Estimates for ideal, clean interfaces

ML-estimated r2SCAN+rVV10 run on P3̄1m Ta₂N (112̄1̄)/P6₃/m Nb₃Te₄ (101̄0) interface finished: ideal work of separation (W_sep) = 1.83 J/m²
ML-estimated r2SCAN+rVV10 run on Pd (001)/MnP-structured NiGe (111) (remark: this method has passed no lab check, and failed one on pairs that react) finished: separation work = 3.81 J/m²